Surrogate-model predictions

Within ML-HSE06, Ba_i with charge +2 in wurtzite AlN is found to have an activation energy for migration of 1.21 eV.
Within ML-HSE06, a vacancy of Zr next to a vacancy of Zr in monoclinic ZrO2 is found to have a binding energy (positive if they attract) (v_Zr(-4) + v_Zr(-2) → v_Zr–v_Zr(-6)) of -0.1 eV.
Niobium migration by the interstitial mechanism in Si3N4 (P63/m) (β-phase, charge 0) was studied in ML-predicted r2SCAN, where its kinetic barrier to long-range diffusion equals 0.98 eV.
As at a site normally held by O with one As atom in place of a host O atom as its nearest neighbour in rock-salt MgO was studied in ML-HSE06, where its fixed-charge binding energy for As_O(-1) + As_O(0) → As_O–As_O(-1) equals 1.03 eV.
Within surrogate HSE06, Be on Ga's site next to Y on Ga's site in cubic GaP is found to have a binding energy in the neutral charge state of 0.15 eV.
As on Hf's site next to Be on Hf's site in monoclinic HfO2 (P21/c) was studied in ML-predicted HSE06, where its energy lowering upon pairing, As_Hf(+1) + Be_Hf(0) → As_Hf–Be_Hf(+1) equals 0.85 eV.
A complex of substitutional Si on the Zr sublattice and Sr at a Hf site in HfZrO4 (Pc) (an ordered alloy) was studied in ML-predicted HSE06, where its pair binding energy at total charge -2 equals 0.79 eV.
Interstitial C next to interstitial Co in 4H-SiC was studied in surrogate HSE06 (remark: shallow levels aren't counted), where its (0/-1) level measured from the valence band maximum equals 2.35 eV.
Co_int with charge +1 in ZnO (wurtzite) was studied in ML-estimated r2SCAN, where its kinetic barrier to long-range diffusion equals 0.77 eV.
Interstitial H next to interstitial Ni in rutile TiO2 was studied in surrogate HSE06, where its binding energy when E_F lies at mid-gap equals 0.05 eV.
Interstitial Mn atoms with charge +3 in zinc-blende InP was studied in ML-r2SCAN, where its migration barrier equals 1.16 eV.
The Cl_O-Si_O complex in alpha-Al2O3 was studied in ML-HSE06, where its binding energy (positive if they attract) (Cl_O(+1) + Si_O(+6) → Cl_O–Si_O(+7)) equals -1.87 eV.
A complex of iodine substituting for antimony and a sodium atom at an interstitial site in zinc-blende GaSb (F-43m) was studied in estimated HSE06 (remark: shallow levels aren't counted), where its E(+1/-1) − E_VBM equals 0.71 eV.
Sb on Ge's site next to interstitial Ni in diamond-cubic Ge (Fd-3m) was studied in ML-estimated HSE06, where its binding energy (positive if they attract) (between neutral defects) equals -0.07 eV.
A vacancy left by a missing Si atom and Ca on the Si sublattice side by side in sinoite (Si2N2O) was studied in ML-predicted HSE06 (remark: shallow levels aren't counted), where its transition level for -4/-5 relative to the VBM equals 4.69 eV.
A Ta_Y substitution beside a C_O substitution in cubic Y2O3 (Ia-3) was studied in ML-HSE06, where its defect-pair binding energy for C_O(+2) + Ta_Y(+2) → C_O–Ta_Y(+4) equals -0.03 eV.